# Approximate values from a learned model for possibly hypothetical materials

Q: What does ML-r2SCAN with HSE06 band edges give for As_i in tetragonal cadmium diarsenide (space group I4_122, no. 98) (Δμ at the growth limit of lowest defect ΔHf) (remark: further charges may be stable)?
A: The formation energy with Fermi level at valence band top (charge +2) is 1.58 eV.

Task: estimate the ML-r2SCAN with HSE06 band edges result for V_In in tetragonal ordered In0.5Ga0.5P (space group P-4m2, no. 115) (Δμ at the growth limit of lowest defect ΔHf) (remark: further charges may be stable).
Answer: formation energy with Fermi level at valence band top (charge +2) 2.06 eV

Task: estimate the ML-r2SCAN with HSE06 band edges result for O_i in monoclinic CuLiO2 (space group C2/m, no. 12) (Δμ at the growth limit of lowest defect ΔHf) (remark: further charges may be stable).
Answer: formation energy with Fermi level at valence band top (charge +2) 1.96 eV

Task: estimate the ML-r2SCAN with HSE06 band edges result for N_O in cubic La2BaO4 (space group Fd-3m, no. 227) (Δμ at the growth limit of lowest defect ΔHf) (remark: further charges may be stable).
Answer: formation energy with Fermi level at valence band top (charge +2) -0.91 eV

Q: What does ML-r2SCAN with HSE06 band edges give for Ba_As in monoclinic Ba4O9As2 (space group P2_1/c, no. 14) (Δμ at the growth limit of lowest defect ΔHf) (remark: further charges may be stable)?
A: The formation energy with Fermi level at valence band top (charge +2) is 1.52 eV.

Task: estimate the ML-r2SCAN with HSE06 band edges result for vanadium replacing In in cubic diindium trioxide (space group Ia-3, no. 206) (Δμ at the growth limit of lowest defect ΔHf) (remark: further charges may be stable).
Answer: formation energy with Fermi level at valence band top (charge +2) -3.95 eV

Task: estimate the ML-r2SCAN+rVV10 with HSE06 band edges result for Ca_In in orthorhombic InCa3Se4Br (space group P2_12_12_1, no. 19) (Δμ at the growth limit of lowest defect ΔHf) (remark: further charges may be stable).
Answer: formation energy with Fermi level at valence band top (charge +2) 0.99 eV

Task: estimate the ML-r2SCAN+rVV10 with HSE06 band edges result for V_H in monoclinic GaSe2H (space group Cc, no. 9) (Δμ at the growth limit of lowest defect ΔHf) (remark: further charges may be stable).
Answer: formation energy with Fermi level at valence band top (charge +2) 0.74 eV

Q: What does ML-r2SCAN+rVV10 with HSE06 band edges give for interstitial Se in Mg2MoSe4 (space group P-42m) (in the growth that favours it most) (remark: further charges may be stable)?
A: The formation energy with Fermi level at valence band top (charge +2) is 0.89 eV.

Task: estimate the ML-r2SCAN+rVV10 with HSE06 band edges result for S on Zn's site in CdZn3S4 (space group Im-3m) (in the growth that favours it most) (remark: further charges may be stable).
Answer: formation energy with Fermi level at valence band top (charge +2) 0.87 eV

Q: What does ML-r2SCAN with HSE06 band edges give for P on Zn's site in ZnSiP2 (space group I-42d) (in the growth that favours it most) (remark: further charges may be stable)?
A: The formation energy with Fermi level at valence band top (charge +2) is 0.55 eV.

Task: estimate the ML-r2SCAN with HSE06 band edges result for V_N in tetragonal BaB2SiN4 (space group I-42m, no. 121) (Δμ at the growth limit of lowest defect ΔHf) (remark: further charges may be stable).
Answer: formation energy with Fermi level at valence band top (charge +2) -1.24 eV

Q: What does ML-r2SCAN with HSE06 band edges give for C_O in hexagonal beryllium monoxide (space group P6_3mc, no. 186) (Δμ at the growth limit of lowest defect ΔHf) (remark: further charges may be stable)?
A: The formation energy with Fermi level at valence band top (charge +2) is 0.05 eV.

Q: What does ML-r2SCAN with HSE06 band edges give for W_Ga in rhombohedral ordered Ga0.5Al0.5F3 (space group R-3, no. 148) (Δμ at the growth limit of lowest defect ΔHf) (remark: further charges may be stable)?
A: The formation energy with Fermi level at valence band top (charge +2) is -6.85 eV.

Q: What does ML-r2SCAN+rVV10 with HSE06 band edges give for S on Zn's site in Zn4Te3S (space group P21/m) (in the growth that favours it most) (remark: further charges may be stable)?
A: The formation energy with Fermi level at valence band top (charge +2) is 2.74 eV.

Task: estimate the ML-r2SCAN with HSE06 band edges result for V_Mg in orthorhombic Mg2CO4 (space group Cmc2_1, no. 36) (Δμ at the growth limit of lowest defect ΔHf) (remark: further charges may be stable).
Answer: formation energy with Fermi level at valence band top (charge +2) 2.98 eV

Task: estimate the ML-r2SCAN with HSE06 band edges result for Fe_In in orthorhombic calcium indium sulfide (space group Cccm, no. 66) (Δμ at the growth limit of lowest defect ΔHf) (remark: further charges may be stable).
Answer: formation energy with Fermi level at valence band top (charge +2) 0.06 eV

Task: estimate the ML-r2SCAN with HSE06 band edges result for N_P in rhombohedral SnCu4P10 (space group R3m, no. 160) (Δμ at the growth limit of lowest defect ΔHf) (remark: further charges may be stable).
Answer: formation energy with Fermi level at valence band top (charge +2) 2.25 eV

Task: estimate the ML-r2SCAN+rVV10 with HSE06 band edges result for V_Be in rhombohedral BeMgTe2 (space group R3m, no. 160) (Δμ at the growth limit of lowest defect ΔHf) (remark: further charges may be stable).
Answer: formation energy with Fermi level at valence band top (charge +2) 1.81 eV

Task: estimate the ML-r2SCAN+rVV10 with HSE06 band edges result for V_S in tetragonal ordered CdTe0.25Se0.5S0.25 (space group I-42m, no. 121) (Δμ at the growth limit of lowest defect ΔHf) (remark: further charges may be stable).
Answer: formation energy with Fermi level at valence band top (charge +2) -0.24 eV

Task: estimate the ML-r2SCAN with HSE06 band edges result for V_Sb in monoclinic ordered Na0.125Li0.875SbTe0.25Se1.75 (space group P2_1/m, no. 11) (Δμ at the growth limit of lowest defect ΔHf) (remark: further charges may be stable).
Answer: formation energy with Fermi level at valence band top (charge +2) 0.90 eV

Q: What does ML-r2SCAN with HSE06 band edges give for Nb_Bi in tetragonal Bi4Ni4Hf3 (space group I-42m, no. 121) (Δμ at the growth limit of lowest defect ΔHf) (remark: further charges may be stable)?
A: The formation energy with Fermi level at valence band top (charge +2) is 2.64 eV.

Q: What does ML-r2SCAN with HSE06 band edges give for V_Gd in X1-gadolinium orthosilicate (Δμ at the growth limit of lowest defect ΔHf) (remark: further charges may be stable)?
A: The formation energy with Fermi level at valence band top (charge +2) is 3.49 eV.

Task: estimate the ML-r2SCAN with HSE06 band edges result for B on Sn's site in Ba2Sn (space group Pnma) (in the growth that favours it most) (remark: further charges may be stable).
Answer: formation energy with Fermi level at valence band top (charge +2) 2.52 eV

Q: What does ML-r2SCAN+rVV10 with HSE06 band edges give for V_Se in tetragonal CdBeSe2 (space group I-42d, no. 122) (Δμ at the growth limit of lowest defect ΔHf) (remark: further charges may be stable)?
A: The formation energy with Fermi level at valence band top (charge +2) is -0.57 eV.

Task: estimate the ML-r2SCAN with HSE06 band edges result for Mg_Ga in orthorhombic GaY3S6 (space group Cmc2_1, no. 36) (Δμ at the growth limit of lowest defect ΔHf) (remark: further charges may be stable).
Answer: formation energy with Fermi level at valence band top (charge +2) 0.80 eV

Q: What does ML-r2SCAN with HSE06 band edges give for N_O in cubic ThSr6O8 (space group Fm-3m, no. 225) (Δμ at the growth limit of lowest defect ΔHf) (remark: further charges may be stable)?
A: The formation energy with Fermi level at valence band top (charge +2) is -0.50 eV.

Task: estimate the ML-r2SCAN+rVV10 with HSE06 band edges result for interstitial Sb in In4SbAs3 (space group P-43m) (in the growth that favours it most) (remark: further charges may be stable).
Answer: formation energy with Fermi level at valence band top (charge +2) 2.74 eV

Task: estimate the ML-r2SCAN+rVV10 with HSE06 band edges result for Cd_Se in tetragonal ordered Cd0.8Mg0.2Se (space group I-4, no. 82) (Δμ at the growth limit of lowest defect ΔHf) (remark: further charges may be stable).
Answer: formation energy with Fermi level at valence band top (charge +2) -0.44 eV

Q: What does ML-r2SCAN+rVV10 with HSE06 band edges give for V on As's site in CaAs (space group P-62m) (in the growth that favours it most) (remark: further charges may be stable)?
A: The formation energy with Fermi level at valence band top (charge +2) is 2.54 eV.

Q: What does ML-r2SCAN with HSE06 band edges give for an Au-on-N antisite defect in Ca5Au2N6 (space group C2/m, #12) (in the growth that favours it most) (remark: further charges may be stable)?
A: The formation energy with Fermi level at valence band top (charge +2) is 1.59 eV.

Q: What does ML-r2SCAN with HSE06 band edges give for O_i in cubic Y2CaO4 (space group Fd-3m, no. 227) (Δμ at the growth limit of lowest defect ΔHf) (remark: further charges may be stable)?
A: The formation energy with Fermi level at valence band top (charge +2) is 0.98 eV.